Surrogate-model predictions for materials that may not exist (not simulated directly):

Within ML-r²SCAN, hexagonal Ra3SbP (space group P63/mmc) is found to have an electronic permittivity by r2SCAN of 8.5.
Within ML-r2SCAN+rVV10 with HSE06 band edges, the Cu (100)/1L-SnSe2 contact (remark: this method failed a lab check) is found to have an electron barrier of 0.14 eV.
the triclinic Ni-Sn compound Ni3Sn2(0 1 0) surface (space group P-1) was studied in ML-r²SCAN, where its surface energy equals 1.30 J/m2.
Within ML-r²SCAN, glassy B42Ni52Ti6 (remark: a learned potential made the glass) is found to have a density of 7.15 g/cm³.
Within ML-r²SCAN, rhombohedral Zr4Si2As2W3N7 (space group R-3m) is found to have a shear modulus of 92 GPa.
Within ML-HSE06, glassy Ge32S54Si14 (remark: a learned potential made the glass) is found to have a predicted gap without tail states of 2.45 eV.
amorphous Zr76Sr10Al11La3 oxynitride with 49% N was studied in ML-r²SCAN (remark: a learned potential made the glass), where its static dielectric constant equals 24.7.
a BeO (10-10)/Mg2Ge (111) heterostructure was studied in ML-r2SCAN+rVV10 with HSE06 band edges, where its valence offset (film less substrate) equals -5.63 eV.